Surrogate-model predictions

* Pb(111) on a Si-ended CoSi(111) substrate: ML-predicted r²SCAN+rVV10 (remark: this method has passed no lab check, and failed one on pairs that react) separation work 1.83 J m-2
* film of FePt(001) on Pt3Ge(112): ML-predicted r²SCAN+rVV10 ideal work of separation (W_sep) 4.49 J m-2
* film of Cu(111) on Th2N2Te(103): ML-predicted r²SCAN+rVV10 (remark: this method failed a lab check: work of separation) ideal work of separation (W_sep) 1.58 J m-2
* film of Sr(10-11) on Mo2N(001): ML-predicted r²SCAN+rVV10 ideal work of separation (W_sep) 1.66 J m-2
* film of TiIr3(100) on Zr3Te(110): ML-predicted r²SCAN+rVV10 ideal work of separation (W_sep) 5.97 J m-2
* film of TaB2(10-12) on BaAg2(011): ML-predicted r²SCAN+rVV10 ideal work of separation (W_sep) 2 J m-2
* Fd-3m ScNi2(111) on P6/mmm ScB2(0001): ML-predicted r²SCAN+rVV10 ideal work of separation (W_sep) 5.38 J m-2
* I-4 Ti3Ge(110) on P-3m1 MgBe2N2(0001): ML-predicted r²SCAN+rVV10 (remark: this method failed a lab check: work of separation) ideal work of separation (W_sep) 1.51 J m-2
* film of PrCd(100) on Hf5Al3N(10-10): ML-predicted r²SCAN+rVV10 ideal work of separation (W_sep) 2.47 J m-2
* film of MgAu(110) on TaP(103): ML-predicted r²SCAN+rVV10 ideal work of separation (W_sep) 1.65 J m-2
* Cmcm NbB(001) on I-4 BAsO4(100): ML-predicted r²SCAN+rVV10 (remark: this method failed a lab check: work of separation) ideal work of separation (W_sep) 2.55 J m-2
* Li(110) on a PtCoO2(11−20) substrate: ML-predicted r²SCAN+rVV10 (remark: this method has passed no lab check, and failed one on pairs that react) separation work 2.78 J m-2